compound	theory	remark	Schottky barrier Φn [eV]
CuRhO2(11-20) [R-3m] covered by MoO2(100) [P21/c]	ML-r2SCAN+rVV10 with HSE06 band edges	this method failed a lab check	1.25
Fm-3m Al(111) on P-3m1 Sm2O2S(01-11), fit 2	ML-r2SCAN+rVV10 with HSE06 band edges	this method failed a lab check; 4f levels left out	0.91
MgCO3(10-14) [R-3c] covered by MoSi2(001) [I4/mmm]	ML-r2SCAN+rVV10 with HSE06 band edges	this method failed a lab check	2.25
Sr3Sn2O7(100) [Cmcm] covered by TaS2(0001) [P63/mmc]	ML-r2SCAN+rVV10 with HSE06 band edges	this method failed a lab check	3.31